ML-r2SCAN+rVV10 predicts that monolayer MoTe2 on Ti(10-11) has a unrelaxed work of separation of 1.78 J/m².